Estimates from a network trained on simulations for possibly hypothetical materials (not calculations)

With ML-r2SCAN meta-GGA, we obtain for the (010) facet of orthorhombic Cs2 O8 Ti3 (Cmcm, orthorhombic) an ionization energy of 4.1 eV. With ML-r2SCAN meta-GGA, we obtain for the (111) facet of orthorhombic O20 Pt1 Ti9 (Cmmm, orthorhombic) an ionization energy of 6.8 eV.